| formula | method | conduction offset (film less substrate) [eV] |
|---|---|---|
| cubic SiGe(110) on tetragonal Ba4Sb2O(001) | ML-r²SCAN+rVV10 with HSE06 band edges | 0.24 |
| rhombohedral RbLaO2(0001) on orthorhombic ScAlO3(001) | ML-r²SCAN+rVV10 with HSE06 band edges | 3.08 |
| tetragonal Bi2O2Se(112) on cubic ZnTe(110) | ML-r²SCAN+rVV10 with HSE06 band edges | -1.90 |
| tetragonal AlGaAs2(001) [zincblende (100)] on orthorhombic CaSnO3(010) | ML-r²SCAN+rVV10 with HSE06 band edges | 0.00 |
| Fm-3m RbF(100) on I-42d ZnCN2(100), fit 2 | ML-r²SCAN+rVV10 with HSE06 band edges | 0.74 |
| monoclinic Ta2O5(100) on tetragonal SrO2(001) | ML-r²SCAN+rVV10 with HSE06 band edges | -1.68 |
| rhombohedral RbLaO2(0001) on monoclinic La2Si2O7(011) | ML-r²SCAN+rVV10 with HSE06 band edges | -0.81 |
| tetragonal SrHBr(001) on orthorhombic LaYO3(001) | ML-r²SCAN+rVV10 with HSE06 band edges | -2.04 |
| cubic BP(110) on tetragonal HgCdTe2(100) [zincblende (110)] | ML-r²SCAN+rVV10 with HSE06 band edges | 1.45 |
| cubic CaO(100) on cubic KH(110), coincidence cell 3 | ML-r²SCAN+rVV10 with HSE06 band edges | 0.59 |
| Fd-3m CoAl2O4(100) on Fm-3m ThO2(111) | ML-r²SCAN+rVV10 with HSE06 band edges | -0.05 |
| cubic KBr(100) on tetragonal MgF2(100) | ML-r²SCAN+rVV10 with HSE06 band edges | -0.19 |
| Cmc21 Al4CO4(010) on Fm-3m ThO2(111) | ML-r²SCAN+rVV10 with HSE06 band edges | -0.73 |
| orthorhombic Cs2P3(001) on cubic MgO(100) | ML-r²SCAN+rVV10 with HSE06 band edges | -0.80 |
| tetragonal PbTiO3(100) on rhombohedral RhF3(01-12), coincidence cell 2 | ML-r²SCAN+rVV10 with HSE06 band edges | 0.59 |
| P21 Te2O5(100) on Pnma LaGaO3(100) | ML-r²SCAN+rVV10 with HSE06 band edges | -2.45 |
| cubic ZnGa2O4(110) on cubic In2O3(100) | ML-r²SCAN+rVV10 with HSE06 band edges | 1.42 |
| tetragonal Ba4Sb2O(001) on rhombohedral ScBO3(10-11) | ML-r²SCAN+rVV10 with HSE06 band edges | -0.95 |
| rhombohedral Ga2O3(01-12) on rhombohedral GaGeTe(0001) | ML-r²SCAN+rVV10 with HSE06 band edges | 0.77 |
| rhombohedral MgPdF6(01-12) on tetragonal Ba2SnO4(001) | ML-r²SCAN+rVV10 with HSE06 band edges | -2.99 |
| tetragonal ZrO2(101) on orthorhombic Li2PdO2(001) | ML-r²SCAN+rVV10 with HSE06 band edges | 0.79 |
| R-3m AgScO2(0001) on P4/nmm CaHCl(001) | ML-r²SCAN+rVV10 with HSE06 band edges | 1.56 |
| cubic CsF(100) on hexagonal MoS2(0001) | ML-r²SCAN+rVV10 with HSE06 band edges | 4.46 |
| monoclinic Y2MoO6(100) on cubic BaO(100) | ML-r²SCAN+rVV10 with HSE06 band edges | -0.88 |